Surrogate-model predictions

formula & theory & remark & work of separation [J/m²] \\
\hline
TiB$_{2}$(10$\bar{1}$2) [P6/mmm]/Li$_{2}$Se(110) [Fm$\bar{3}$m] & surrogate r2SCAN+rVV10 & this method failed a lab check: work of separation & 1.23 \\
Ni$_{2}$B(110) [I4/mcm]/Pt(100) [Fm$\bar{3}$m] & surrogate r2SCAN+rVV10 & - & 4.35 \\
Pb(111) deposited on Re-ended ReB$_{2}$(0001) & surrogate r2SCAN+rVV10 & this method has passed no lab check, and failed one on pairs that react & 2.55 \\
C2/c SrAl4O7(100) on Fm-3m SrF2(111) & surrogate r2SCAN+rVV10 & - & 0.82 \\